# Values estimated by a neural network for known or invented materials (not simulated directly)

Na2CaS2 in I4_1/amd; ML-r²SCAN; estimated band gap 3.48 eV
H26C26SO5 in C2/c; ML-HSE; electronic permittivity 2.76
Sr2YSbO6 in P21/c; ML-r²SCAN (remark: without LO-TO splitting); highest zone-center phonon 744 cm⁻¹
Ca10Rb2Cs3Br25 in I-4c2; ML-r2SCAN and r2SCAN+rVV10; static dielectric constant 7.4
As2Mg23Hg8Te31 in Pm; ML-HSEsol; formation energy -0.74 eV per atom
Zn2TeSe in R3m, Se self-interstitial; ML-HSE (remark: further charges may be stable); transition level above valence band (0/-1) 1.24 eV
elemental antimony in R-3m, dilute Pd impurity; ML-r2SCAN+rVV10; heat of solution from its element 0.13 eV
strontium hexafluorogermanate in R-3m; ML-r²SCAN; estimated band gap 6.90 eV
TaCoCa2O6 in Fm-3m; ML-r2SCAN+U; electronic permittivity 5.19
TiCa2Se4 in P2_1, T/K = 300; ML-r2SCAN+rVV10; isotopically pure lattice thermal conductivity 0.86 W/(m K)
Al0.375Ga0.625As/Si0.1875Ge0.6875Sn0.125 on Ge(110); ML-HSE06 with spin–orbit coupling (remark: this method failed a lab check); hole barrier from the first layer into the second -0.92 eV
SnBa4P4 in P4_2/nmc; ML-DD-RSH-CAM with spin-orbit coupling; estimated band gap 1.19 eV
InxAl1−xP (x = 0.0625)/GaP heterostructure, (110) orientation, at the in-plane lattice constant of GaAs; ML-HSE06 with spin–orbit coupling (remark: this method failed a lab check); electron barrier from the first layer into the second 0.24 eV
Y3TiN4 in Cmmm, (100) surface; ML-r²SCAN; work function 1.83 eV
Zn2AgMgSc2 in C2/m; ML-r²SCAN; plasma frequency 3.67 eV
Ni(001) on LaScO3(010) (orthorhombic perovskite structure); ML-r2SCAN+rVV10 (remark: this method failed a lab check); work of separation 1.78 J/m²
AlInTa6 in P-6m2; ML-r²SCAN; plasma frequency 3.10 eV
a-Co-B-Fe (33 at.% B and 17 at.% Fe, balance Co); ML-r²SCAN (remark: a learned potential made the glass); formation energy -0.03 eV/atom
SrHfxSn1−xO3 (x = 0.75)/SrHfO3 heterostructure, (001) orientation, at the in-plane lattice constant of KTaO3; an ML model of a dielectric-dependent hybrid with spin–orbit coupling (remark: this method failed a lab check); hole barrier from the first layer into the second -0.10 eV
NiSb(As2O7)2 in Pna21, Ni and Sb on each other's sites, charge: 0; ML-r²SCAN; energy to exchange two nearby atoms 1.43 eV
non-crystalline niobium boron oxide (Nb0.64B0.36O2.14); ML-r2SCAN+rVV10 (remark: a learned potential made the glass); formation energy -2.72 eV/atom
LaB7P4N4 in P-3m1; ML-r²SCAN (remark: without LO-TO splitting); highest zone-center phonon 1326 cm⁻¹
MnSb2S4 in R-3m; ML-HSE; estimated band gap 1.22 eV
Cu2SiSe3 in P2_1/c, H interstitial; an ML model of the study of a defect (r2SCAN+rVV10, against HSE06's band edges) (remark: further charges may be stable); defect's formation energy in mid-gap, under the growth that favours it 1.27 eV
WTl2O6 in Pbcn, Mo substitutional on Tl, in the growth regime where the defect forms most readily; ML-r2SCAN with HSE06 band edges (remark: further charges may be stable); formation energy with Fermi level in mid gap -1.54 eV
SnCs5P3 in P2_1/c; ML-HSE; electronic permittivity 5.74
GaP1−xSbx (x = 0.625)/In0.5Al0.5As0.375P0.625 heterostructure, (001) orientation, at the in-plane lattice constant of In0.625Al0.375As; ML-HSE06 with spin–orbit coupling (remark: this method failed a lab check); electron barrier from the first layer into the second 0.06 eV
Cu3Fe2VMn2O12 in Aea2; ML-r2SCAN+U; shear modulus 69 GPa
ZnxCd1−xSe (x = 0.125)/Zn0.6875Cd0.3125S0.25Te0.75 heterostructure, (110) orientation, at the in-plane lattice constant of InP; ML-HSE06 with spin–orbit coupling (remark: this method failed a lab check); hole barrier from the first layer into the second -0.67 eV
Mn3Ge3As4 in I-43d; ML-r2SCAN, quasi-harmonic to first order; mean linear thermal expansion at 300 K by r2SCAN 15.3 10⁻⁶/K
non-crystalline (Zr0.49Ti0.4Hf0.11)O2; ML-r2SCAN+rVV10 (remark: a learned potential made the glass); Young's modulus 135 GPa
Mo2Zn3O9 in C2/c, C substitutional on O, in the growth regime where the defect forms most readily; ML-r2SCAN with HSE06 band edges (remark: further charges may be stable); formation energy with Fermi level in mid gap 4.84 eV